Estimated by a model fitted to DFT

{"formula": "R32 Ni3Se2(01-12) on R3m BaTiO3(11-20)", "xc": "estimated r2SCAN+rVV10", "remark": "this method failed a lab check: work of separation", "work of separation [J/m²]": 0.8}
{"formula": "P-6m2 GaSe(0001) on I4/mmm Ca4Bi2O(001)", "xc": "estimated r2SCAN+rVV10", "work of separation [J/m²]": 0.3}
{"formula": "β-Mg2V2O7(010) covered by cubic Cs2TeCl6(110)", "xc": "estimated r2SCAN+rVV10", "work of separation [J/m²]": 0.3}
{"formula": "orthorhombic CaAg(111) covered by body-centered tetragonal In(110)", "xc": "estimated r2SCAN+rVV10", "work of separation [J/m²]": 1.5}
{"formula": "orthorhombic InVO4(011) covered by α2-Ti3Al(20-21)", "xc": "estimated r2SCAN+rVV10", "remark": "this method failed a lab check: work of separation", "work of separation [J/m²]": 3.3}
{"formula": "Cmcm YGe3(010) on Pm-3m YPd3(100)", "xc": "estimated r2SCAN+rVV10", "work of separation [J/m²]": 3.5}
{"formula": "orthorhombic SrCaGe(001) covered by rhombohedral Zr3O(0001)", "xc": "estimated r2SCAN+rVV10", "remark": "this method failed a lab check: work of separation", "work of separation [J/m²]": 1.7}
{"formula": "cubic LaH2(111) covered by α-W(110)", "xc": "estimated r2SCAN+rVV10", "work of separation [J/m²]": 2.5}
{"formula": "hexagonal HfB2(0001) covered by fcc Pt(111)", "xc": "estimated r2SCAN+rVV10", "work of separation [J/m²]": 6.3}
{"formula": "P-6m2 TaN(10-11) on Fm-3m Al(110)", "xc": "estimated r2SCAN+rVV10", "work of separation [J/m²]": 3.8}
{"formula": "hexagonal CdS(10-10) covered by InSe(0001) (P6_3/mmc)", "xc": "estimated r2SCAN+rVV10", "work of separation [J/m²]": 0.3}
{"formula": "fcc Pt(111) covered by cubic RuAl(110)", "xc": "estimated r2SCAN+rVV10", "work of separation [J/m²]": 4.8}
{"formula": "hexagonal GaS(0001) covered by tetragonal CoPt(100)", "xc": "estimated r2SCAN+rVV10", "remark": "this method failed a lab check: work of separation", "work of separation [J/m²]": 1}
{"formula": "Pmmn Ag3Sn(001) on Pm-3m Sc3InN(100)", "xc": "estimated r2SCAN+rVV10", "work of separation [J/m²]": 2.1}
{"formula": "cubic Co2MnSi(211) covered by cubic CoGa(110)", "xc": "estimated r2SCAN+rVV10", "work of separation [J/m²]": 3.7}
{"formula": "P42/mnm NiF2(100) on C2/c Ta2O5(110)", "xc": "estimated r2SCAN+rVV10", "work of separation [J/m²]": 1}
{"formula": "Pt(001) on ScB2(10−11)", "xc": "estimated r2SCAN+rVV10", "remark": "this method has passed no lab check, and failed one on pairs that react", "work of separation [J/m²]": 4.6}
{"formula": "cubic MgAl2O4(100) covered by hexagonal Tm(10-10)", "xc": "estimated r2SCAN+rVV10", "remark": "this method failed a lab check: work of separation", "work of separation [J/m²]": 3.1}
{"formula": "hexagonal TiB2(0001) covered by rhombohedral Ti2O3(01-12)", "xc": "estimated r2SCAN+rVV10", "work of separation [J/m²]": 3.3}
{"formula": "tetragonal TaO2(110) covered by tetragonal Nb3B2(100)", "xc": "estimated r2SCAN+rVV10", "work of separation [J/m²]": 2.7}
{"formula": "orthorhombic FeB(001) covered by trigonal Sb2Te(0001)", "xc": "estimated r2SCAN+rVV10", "work of separation [J/m²]": 1.3}
{"formula": "tetragonal Zr2Si(001) covered by L12 ThRh3(100)", "xc": "estimated r2SCAN+rVV10", "work of separation [J/m²]": 5.8}
{"formula": "P4/mmm MnPt(101) on P-6m2 MoP(0001)", "xc": "estimated r2SCAN+rVV10", "work of separation [J/m²]": 4.3}
{"formula": "Pbam PbZrO3(001) on I-42d AgAlS2(101)", "xc": "estimated r2SCAN+rVV10", "work of separation [J/m²]": 1.5}